Predictions of a model fitted to DFT for known or invented materials.

Formula & Space group & Case & Method & Mean lattice thermal conductivity with one isotope of each element at 300 K by the Boltzmann equation in r2SCAN [W/(m K)] \\
\hline
Cs$_2$Ag$_4$Te$_8$Ru$_4$W$_3$O$_{36}$ & P2$_1$ & temperature: 300 & ML-DFT-r2SCAN & 0.87 \\